Machine-learning estimates, not calculations

Fm-3m Ag(110) on R3m MoS2(0001) by ML-predicted r2SCAN+rVV10 (remark: this method failed a lab check: work of separation) → ideal work of separation (W_sep) 0.8 J/m2
W-terminated tungsten carbide (0001) (tungsten carbide type)–iridium(001) interface by ML-predicted r2SCAN+rVV10 (remark: this method has passed no lab check, and failed one on pairs that react) → separation work 6.4 J/m2